crystal; space group; system; theory; remark; result
NbN on 6H-SiC(0001); -; -; ML-r2SCAN with HSE06 band edges; this method failed a lab check; electron barrier height 1.18 eV
LiCuAl; P3m1; -; ML-DFT (r2SCAN); -; formation enthalpy -0.20 eV per atom
Rb6CaF8; R-3c; -; ML-DFT (r2SCAN); -; effective mass of holes 19.3 m₀
Mo2CoB2; P4/mbm; (201) facet; ML-DFT (r2SCAN); -; meta-GGA (r2SCAN) adsorption energy for *N -1.33 eV
Lu3Rh3O11; Pn-3; neutral O vacancy (V(O)), O-rich conditions; ML-DFT (r2SCAN); -; defect formation enthalpy ΔH_f 2.03 eV
crystalline NbTiN2/a-Al2O3, interfacial oxygen 7 nm⁻²; -; -; ML-DFT (r2SCAN); "a learned potential made the glass; this method failed a lab check"; effective metal work function 5.89 eV
NH4Sb(AsO4)F·H2O; P-1; -; ML-r2SCAN+rVV10; -; effective mass of electrons 1.02 m₀
V5WRu4; P4/mmm; -; ML-DFT (r2SCAN); -; Drude plasma frequency 4.56 eV
Nb2Mo2Al; R-3m; neutral Mo vacancy (V(Mo)), Mo-rich conditions; ML-DFT (r2SCAN); -; defect formation enthalpy ΔH_f 2.71 eV
AcZrTaO6; P312; -; ML-PBE0; without LO-TO splitting; maximum zone-center phonon frequency (no LO-TO splitting) 726 cm-1
Pt3Sn on F-terminated diamond(110); -; -; ML-r2SCAN with HSE06 band edges; this method failed a lab check; electron barrier height 1.15 eV
Ca6Cr3SnHg2O18; P2_1; (001) facet, from the bulk band edges; ML-hybrid DFT (HSE06); -; ionisation energy 6.31 eV
Lu5O8; C2/m; (110) facet, from the bulk band edges; ML-r2SCAN+U; -; ionisation energy 5.17 eV
YTm7Zn8O32; P2_1/m; -; ML-HSE06, on the structure from r2SCAN+rVV10; -; high-frequency dielectric constant (HSE06) 3.60
a-Ni–Si–B (69 at.% Ni, 8 at.% Si and 23 at.% B); -; -; ML-DFT (r2SCAN); a learned potential made the glass; formation energy -0.21 eV per atom
IrTaGa; C2; (20-1) facet; ML-DFT (r2SCAN); -; vacuum work function 4.54 eV